{"compound": "bismuth indium selenide (BiInSe3)", "space_group": "R3m, no. 160", "method": "ML-DFT (r2SCAN)", "m_h [mₑ]": 0.59}
{"compound": "neodymium titanium beryllium oxide (NdTiBeO9)", "space_group": "C222_1, no. 20", "method": "ML-r2SCAN+U", "remark": "without LO-TO splitting", "top zone-centre optical mode [cm-1]": 1327}